ML-r2SCAN meta-GGA gives MgMnBi2O6 (space group R3) a predicted band gap of 1.96 eV.

ML-r2SCAN meta-GGA gives Fe7Co4In (space group C2/m) a predicted band gap of 0.00 eV.

ML-r2SCAN+rVV10 gives CsRu(CN)3 (space group R3m) a predicted band gap of 3.06 eV.

ML-r2SCAN+U gives Ni2NbBO6 (space group Pnma) a predicted band gap of 3.25 eV.

ML-r2SCAN meta-GGA predicts that Hf3ScTi8Bi4 (space group I-4m2) has a predicted band gap of 0.00 eV.

ML-r2SCAN meta-GGA predicts that RbSc3O5 (space group R32) has a predicted band gap of 4.16 eV.

ML-r2SCAN+rVV10 gives Li2C2 (space group P63/mmc) a predicted band gap of 2.67 eV.

ML-r2SCAN+rVV10 predicts that Cu3Si2Bi3 (space group P21/c) has a predicted band gap of 0.00 eV.

ML-r2SCAN meta-GGA gives LaMg11In (space group Pmm2) a predicted band gap of 0.00 eV.

ML-r2SCAN meta-GGA predicts that LaMg2AlSi (space group I4mm) has a predicted band gap of 0.00 eV.

ML-r2SCAN+U+rVV10 gives Sr14Y14Te2S21 (space group P3m1) a predicted band gap of 0.00 eV.

ML-r2SCAN+rVV10 predicts that Ba3AuI5 (space group Pnma) has a predicted band gap of 2.46 eV.